Values estimated by a neural network for possibly hypothetical materials (not simulated directly).

Task: estimate the ML-DFT-r2SCAN result for ScSbSe<sub>2</sub> (P-1).
Answer: modulus of rigidity (G) 17.9 GPa

Q: What does ML-RPBE give for Ag<sub>2</sub>InGe(10-1) surface (P2<sub>1</sub>/m)?
A: The DFT (RPBE) adsorption energy for O* is 0.80 eV.

Task: estimate the ML-DFT-r2SCAN result for a-Al<sub>2</sub>O<sub>3</sub> with a PtSn metal gate, with 2 interfacial O atoms per nm² (remark: a learned potential made the glass; this method failed a lab check).
Answer: EWF 5.04 eV

Task: estimate the ML-PBEsol+U result for CeNpO<sub>2</sub>Te (I4mm).
Answer: static dielectric constant ε<sub>0</sub> 29.9

Q: What does ML-r2SCAN+rVV10 give for Cu(111) deposited on SiO<sub>2</sub>(001) (α-cristobalite type) (remark: this method failed a lab check)?
A: The ideal work of separation is 1.62 J/m^2.

Task: estimate the ML-r2SCAN+rVV10 result for the (10-12) surface of SrCaTe2 (P63/mmc).
Answer: IP 4.49 eV

Q: What does ML-r2SCAN+rVV10 give for single-layer arsenene contacted by Co(10-10)?
A: The unrelaxed W<sub>sep</sub> is 2.03 J/m^2.

Q: What does ML-HSEsol give for Be2ZnSe3 (Cmc21)?
A: The estimated band gap is 3.87 eV.

Q: What does ML-r2SCAN+U and HSE06 give for ordered K<sub>0.5</sub>Na<sub>0.5</sub>SnAu<sub>2</sub>O<sub>6</sub> (R3)?
A: The clamped-ion dielectric permittivity ε(∞) is 5.02.

Task: estimate the ML-DFT-HSE06 result for LuOBr (R-3m).
Answer: clamped-ion dielectric permittivity ε(∞) 3.69

Q: What does ML-r2SCAN+rVV10 give for Ni(111) on HfN(110) (rock salt structure) (remark: this method failed a lab check)?
A: The ideal work of separation is 3.91 J/m^2.

Q: What does ML-r2SCAN+rVV10 give for amorphous Ge<sub>27</sub>Te<sub>30</sub>Se<sub>43</sub> (remark: a learned potential made the glass)?
A: The E-modulus is 17.5 GPa.

Q: What does ML-r2SCAN+rVV10 give for Hg3SeTe2 (C2)?
A: The modulus of rigidity (G) is 12.3 GPa.

Q: What does ML-DFT-HSE06 give for CsNaNi<sub>3</sub>Te<sub>3</sub>O<sub>3</sub> (P-1)?
A: The hole effective mass m<sub>p</sub>* is 1.12 mₑ.

Task: estimate the ML-r2SCAN+rVV10 result for monolayer ZrS2 on Ni(111).
Answer: unrelaxed W<sub>sep</sub> 1.60 J/m^2

Q: What does ML-DFT-r2SCAN give for Ir13Ga12Si16 (Pm-3m)?
A: The plasma frequency ω<sub>p</sub> is 3.10 eV.